Neural-network predictions for known or invented materials (not simulated directly).

Q: What does ML-r²SCAN+rVV10 give for C12H11CdN9O3 in C2?
A: The elastic tensor component C66 is 6.7 GPa.

Task: estimate the ML-r²SCAN+U+rVV10 result for TlHgFe2Br8 in P-1.
Answer: ΔE_f with SOC -0.61 eV per atom

Task: estimate the ML-DFT (r2SCAN) result for K2TcH9 in P-62m.
Answer: ΔE_f with SOC -0.31 eV per atom

Q: What does ML-r²SCAN+rVV10 shifted to the HSE06 gap give for Cs2MgSn3O8 in P2_12_12_1?
A: The n (E ∥ c, λ = 589 nm) is 1.79.